Machine-learning estimates, not calculations

We ran ML-estimated r²SCAN+rVV10 on a film of GaSb(110) (F-43m) on Ba3SiO5(112) (I4/mcm) and found that its ideal work of separation is 0.4 J/m^2.
We ran ML-estimated r²SCAN+rVV10 on a film of TiSb2(110) (I4/mcm) on LaPb3(110) (Pm-3m) and found that its ideal work of separation is 1.6 J/m^2.
When a film of BN(110) (F-43m) on CuI(110) (F-43m) is calculated with ML-estimated r²SCAN+rVV10, the ideal work of separation is 0.4 J/m^2.
We ran ML-estimated r²SCAN+rVV10 on Fm-3m Cu(100) on Pnma TiSi(110) and found that its ideal work of separation is 3 J/m^2.
When a film of Cu(100) (Fm-3m) on AgAlO2(10-10) (P63/mmc) is calculated with ML-estimated r²SCAN+rVV10 (remark: this method failed a lab check: work of separation), the ideal work of separation is 1.6 J/m^2.
We ran ML-estimated r²SCAN+rVV10 on a film of RbCaF3(110) (Pm-3m) on PbTe(100) (Fm-3m) and found that its ideal work of separation is 0.4 J/m^2.
We ran ML-estimated r²SCAN+rVV10 on a film of K2SO4(001) (Pnma) on BP(100) (F-43m) and found that its ideal work of separation is 0.3 J/m^2.
When a film of PrH2(110) (Fm-3m) on RhSi(110) (P213) is calculated with ML-estimated r²SCAN+rVV10, the ideal work of separation is 2 J/m^2.
We ran ML-estimated r²SCAN+rVV10 on a film of PdCoO2(0001) (R-3m) on Fe(110) (Im-3m) and found that its ideal work of separation is 5.1 J/m^2.
We ran ML-estimated r²SCAN+rVV10 on P-3m1 PtSe2(0001) on Pm-3m LuPd(111) and found that its ideal work of separation is 1.9 J/m^2.
We ran ML-estimated r²SCAN+rVV10 on a film of YCo5(11-21) (P6/mmm) on Ge(100) (Fd-3m) (remark: this method failed a lab check: work of separation) and found that its ideal work of separation is 2.8 J/m^2.
When P63/mmc Ti2AlC(0001) on F-43m AlSb(111)A is calculated with ML-estimated r²SCAN+rVV10 (remark: this method failed a lab check: work of separation), the ideal work of separation is 2.9 J/m^2.
We ran ML-estimated r²SCAN+rVV10 on a film of SrHg(111) (Pm-3m) on Ag(111) (Fm-3m) and found that its ideal work of separation is 1.5 J/m^2.
We ran ML-estimated r²SCAN+rVV10 on Rh(111)/Pd2Si(10−11) (remark: this method has passed no lab check, and failed one on pairs that react) and found that its ideal work of separation is 3.6 J/m^2.
When Pm-3n Nb3Pt(111) on P6/mmm ThNi2(0001) is calculated with ML-estimated r²SCAN+rVV10, the ideal work of separation is 5 J/m^2.
We ran ML-estimated r²SCAN+rVV10 on Pm-3m Ti3AlN(100) on Pm-3m Ba3SnO(100) and found that its ideal work of separation is 1.4 J/m^2.
We ran ML-estimated r²SCAN+rVV10 on a film of PdGa(110) (P213) on Sr2Nb2O7(010) (Cmc21) (remark: this method failed a lab check: work of separation) and found that its ideal work of separation is 0.9 J/m^2.
When Pm-3m ThTe(111) on Fd-3m LaMg2(111) is calculated with ML-estimated r²SCAN+rVV10, the ideal work of separation is 1.7 J/m^2.
We ran ML-estimated r²SCAN+rVV10 on a film of Nb3Au(100) (Pm-3n) on BaI2(100) (Pnma) (remark: this method failed a lab check: work of separation) and found that its ideal work of separation is 1 J/m^2.
When RuAl(110)/AlN(11−20) is calculated with ML-estimated r²SCAN+rVV10 (remark: this method failed its lab check), the ideal work of separation is 2.4 J/m^2.
We ran ML-estimated r²SCAN+rVV10 on a film of GaF3(0001) (R-3c) on Na3P(0001) (P63/mmc) and found that its ideal work of separation is 2.5 J/m^2.
When Zn(0001) on W5Si3(101) (W5Si3 structure) is calculated with ML-estimated r²SCAN+rVV10 (remark: this method has passed no lab check, and failed one on pairs that react), the ideal work of separation is 2.7 J/m^2.
When P63/mmc Hf(10-11) on I4/mmm In(101) is calculated with ML-estimated r²SCAN+rVV10, the ideal work of separation is 2.8 J/m^2.
When a film of MoO2(100) (P21/c) on AgBr(110) (Fm-3m) is calculated with ML-estimated r²SCAN+rVV10 (remark: this method failed a lab check: work of separation), the ideal work of separation is 0.7 J/m^2.